Neural-network predictions for known or invented materials (not first-principles results)

Compound & Space group & System & Theory & Result \\
\hline
lanthanum gadolinium oxide & Pnma, orthorhombic & - & ML-DFT-r2SCAN & maximum polar LO phonon wavenumber 586 1/cm \\
Cu2NiO4 & I41/amd, tetragonal & at a temperature of 300 K & ML-DFT-r2SCAN & phonon frequency below which 50% of the heat is carried 83.1 1/cm \\
LaCuSeS & P3m1, trigonal & - & ML-DFT-r2SCAN & absolute infrared intensity of the most intense band 581 km/mol \\
LaAg3P2O8(100) surface & C2/c, monoclinic & - & ML-DFT-r2SCAN & estimated E_gap at the surface 1.95 eV \\